{"formula": "Sr2NdAs3", "sg": "C2/m", "xc": "ML-r2SCAN meta-GGA", "atomic volume [Å³/atom]": 29.5}
{"formula": "Au2Ni4InSn3", "sg": "P-4m2", "xc": "ML-r2SCAN meta-GGA", "atomic volume [Å³/atom]": 16.9}